# Approximate values from a learned model

- Pm$_{2}$MgMoS$_{4}$O$_{3}$ (P3): ML-r2SCAN hole-polaron binding energy E$_{b}$ 95 meV
- RhSeBr (Pnma): ML-r2SCAN+rVV10 and r2SCAN hole-polaron binding energy E$_{b}$ 9.0 meV
- Sr$_{2}$AlVO$_{6}$ (Cc): ML-r2SCAN hole-polaron binding energy E$_{b}$ 264 meV
- AgIn5Te4O4 (P-42m): ML-r2SCAN+rVV10 and r2SCAN hole-polaron binding energy E$_{b}$ 43 meV
- CaTiO$_{3}$ (I4/mcm): ML-r2SCAN hole-polaron binding energy E$_{b}$ 269 meV
- ZnAl$_{4}$S$_{7}$ (Cm): ML-r2SCAN hole-polaron binding energy E$_{b}$ 112 meV
- AgCrHfSe4 (Imma): ML-r2SCAN hole-polaron binding energy E$_{b}$ 16.7 meV
- Sb2TeS2 (R3m): ML-r2SCAN+rVV10 and r2SCAN hole-polaron binding energy E$_{b}$ 19.5 meV
- Ca$_{4}$Zr$_{4}$O$_{11}$ (P1): ML-r2SCAN hole-polaron binding energy E$_{b}$ 184 meV
- NaNd$_{2}$SbO$_{6}$ (C2/m): ML-r2SCAN hole-polaron binding energy E$_{b}$ 271 meV
- Ba$_{2}$SnO$_{4}$ (P4$_{1}$22): ML-r2SCAN hole-polaron binding energy E$_{b}$ 294 meV
- SrCdOTe (P63mc): ML-r2SCAN hole-polaron binding energy E$_{b}$ 56 meV